A fitted model's guesses:

CsSbTeO₆ (space group P312), (112̄3) surface by ML-r²SCAN+rVV10 -> valence band maximum below the vacuum level 6.5 eV
LaY3Zr2Ta2N10 (space group P2) by ML-DFT (PBEsol) -> formation energy from the elements -1.6 eV per atom
Ge₂₄Si₉Se₃₃S₃₄ glass by an ML model of a learned potential -> volumetric mass density 3.0 g/cm^3
amorphous Sr61Zr22La17 oxide by ML-DFT (r2SCAN) (remark: a learned potential made the glass) -> ε(0) 17
BaSrMnSe₃ (space group Cmcm) by ML-hybrid DFT (HSE06) -> optical permittivity ε_opt 5.1
K3Pb2Ca2Bi3F20 (space group I41/amd), (116) surface by ML-DFT (r2SCAN) -> surface energy 0.4 J/m2
Y2O2(CO3) (space group Ama2) by ML-DFT (r2SCAN) (remark: without LO-TO splitting) -> highest phonon wavenumber at q = 0 (without LO–TO splitting) 1629 1/cm
SrZnHf₂N₄ (space group Cmcm) by ML-hybrid DFT (HSE06) -> optical permittivity ε_opt 7.2